Values estimated by a neural network for possibly hypothetical materials

Na2AlBS4 (I-4), Al monovacancy (V_Al) by ML-r²SCAN with HSE06 band edges (remark: further charges may be stable) -> E(-/0) - E_VBM 1.46 eV
Ba4LiAuO6 (Cmcm), Au vacancy by ML-r²SCAN with HSE06 band edges (remark: further charges may be stable) -> E(-/0) - E_VBM 1.28 eV
ordered GaAs0.5P0.5 (P-4m2), Mg-on-Ga substitution (Mg_Ga) by ML-HSE06 (remark: further charges may be stable) -> E(-/0) - E_VBM 0.03 eV
BiAs3O9 (P21/m), C on O's site by ML-r²SCAN with HSE06 band edges (remark: further charges may be stable) -> E(-/0) - E_VBM 2.76 eV